Estimates, from a fitted model

Columns: ML-estimated bulk modulus [GPa]; ML-estimated thermal conductivity [W/(m K)]
Ba₂Ta₂Cu₂NiO₂: 94 1.75
HfPt2: 209 16.0
Ta2Pt: 269 10.3
TaHO₂: 132 14.2
P4₁2₁2 Pr₀.₁Si₂Mn₄.₉: 131 4.10
Bi₀.₁₈Fe₁.₈₂Se₃: 47.4 1.68
LuBr₃: 17.7 1.48
Sr2FeH6: 53 3.04